Estimated by a model fitted to DFT

compound; theory; work of separation [J/m²]
I4/mmm Y2BiO2 (101) with a Pm-3m LaSn3 (111) overlayer; ML-predicted r²SCAN+rVV10; 0.92